ML-r2SCAN+rVV10 with HSE06 band edges predicts that Sb(0001) on ZrSiO4(100) (zircon structure) has a barrier height Φ_Bn of 2.04 eV.